Surrogate-model predictions

formula	method	ideal work of separation (W$_{sep}$) [J m-2]
GeSe(001) [Pnma]/PbI$_{2}$(0001) [P6$_{3}$mc] interface	surrogate r2SCAN+rVV10	0.17
Ir$_{2}$Si(001) [Pnma]/CrB$_{4}$(100) [Pnnm] interface	surrogate r2SCAN+rVV10	4.59